Neural-network predictions for known or invented materials (not first-principles results)

We ran ML-r2SCAN+rVV10 on GaAlAs₂ (001) [P-4m2] (from the bulk band edges) and found that its valence band maximum below the vacuum level is 5.14 eV.
We ran ML-r2SCAN with HSE06 band edges on 6H-SiC (0001) contacted by Be₂Fe (remark: this method failed a lab check) and found that its ΦBn is 0.91 eV.